Calculated results with some random noise added

Calculations on C on B's site next to Mg on B's site in BN [F-43m] with approximate DFT-HSE06 yield an association energy for p-type limit, EF = Ev (energy cost of separating the pair) of 0.01 eV.

With approximate DFT-HSE06, we obtain for Ga on Si's site next to a vacancy of C in 4H-SiC [P63mc] an acceptor ionization energy (0/1-) of 2.23 eV.

With approximate DFT-HSE06, we obtain for the Y–Hf complex (Y_Al–Hf_Al) in α-Al2O3 (remark: some electrons of Hf_Al–Y_Al(-2) may be the host's own; some electrons of Hf_Al(-2) may be the host's own) an association energy for Hf_Al′′ + Y_Al× ⇌ (Hf_Al–Y_Al)′′ (energy cost of separating the pair) of 1.3 eV.

Calculations on interstitial C next to interstitial N in diamond cubic Si [Fd-3m] with approximate DFT-HSE06 yield an association energy for neutral pair from neutral constituents (energy cost of separating the pair) of 3.61 eV.

With approximate DFT-HSE06, we obtain for Mg on Hf's site next to Sn on Hf's site in monoclinic HfO2 [P21/c] an association energy for neutral pair from neutral constituents (energy cost of separating the pair) of 0.93 eV.

Calculations on Hf incorporated on the Si sublattice in low quartz (SiO2) with approximate DFT-HSE06 (remark: at or just beyond a band edge in HSE06) yield an acceptor ionization energy (0/1-) of 7.77 eV.

With approximate DFT-HSE06, we obtain for the Sb–B complex (Sb_Ge–B_Ge) in diamond-cubic Ge an association energy for B_Ge′ + Sb_Ge• ⇌ (B_Ge–Sb_Ge)× (energy cost of separating the pair) of 0.23 eV.

Calculations on Zn on Ga's site next to a vacancy of Ga in zinc-blende GaP [F-43m] with approximate DFT-HSE06 (remark: Zn_Ga–v_Ga(-1) can rearrange into a lower defect; the host may rearrange around Zn_Ga–v_Ga(-1); the host may rearrange around Zn_Ga–v_Ga(-2); Zn_Ga–v_Ga can rearrange into a lower defect) yield an E(1-/2-) - E_VBM of 0.58 eV.

Calculations on Au migration by the interstitial mechanism in InP [F-43m] (zinc-blende, charge +1) with approximate DFT-HSE06 yield a migration barrier in all three dimensions of 1.01 eV.

Calculations on the vacancy–vacancy complex (V_W–V_W) in 2H-WSe2 [#194] with approximate DFT-HSE06 yield an association energy for V_W× + V_W× ⇌ (V_W–V_W)× (energy cost of separating the pair) of 2.6 eV.

Calculations on Cl migration by the interstitial mechanism in AlN [P63mc] (wurtzite, charge -1) with approximate DFT-r2SCAN (remark: r2SCAN's barrier changed by +0.32 eV from the smaller supercell to the larger, so it may not be converged in the cell's size) yield a migration energy in the (0 0 1) plane of 0.75 eV.

Calculations on the vacancy–Zn complex (V_Ga–Zn_Ga) in monoclinic Ga2O3 with approximate DFT-HSE06 (remark: Zn_Ga–v_Ga can rearrange into a lower defect; v_Ga(+1) can rearrange into a lower defect; the host may rearrange around v_Ga(+1); v_Ga can rearrange into a lower defect) yield an association energy for Zn_Ga′ + V_Ga• ⇌ (Zn_Ga–V_Ga)× (energy cost of separating the pair) of 0.09 eV.

Calculations on the N–As complex (N_i–As_N) in alpha-GaN with approximate DFT-HSE06 yield an association energy for As_N× + N_i• ⇌ (As_N–N_i)• (energy cost of separating the pair) of -0.27 eV.

With approximate DFT-HSE06, we obtain for a vacancy of Si next to interstitial F in zinc-blende SiGe [F-43m] (an ordered alloy) (remark: v_Si–F_i(-1) can rearrange into a lower defect; F_i can rearrange into a lower defect) an association energy for V_Si× + F_i′ ⇌ (V_Si–F_i)′ (energy cost of separating the pair) of 1.38 eV.

Calculations on the Cl–Al complex (Cl_Te–Al_Zn) in ZnTe [#216] with approximate DFT-HSE06 (remark: the host may rearrange around Al_Zn–Cl_Te(0); Al_Zn–Cl_Te(-2) can rearrange into a lower defect; the host may rearrange around Al_Zn–Cl_Te(-2); Al_Zn–Cl_Te can rearrange into a lower defect) yield an E(0/2-) - E_VBM of 2.25 eV.

With approximate DFT-r2SCAN, we obtain for O hopping between interstitial positions in zinc blende BAs [#216] (net charge 0) a migration barrier in all three dimensions of 2.6 eV.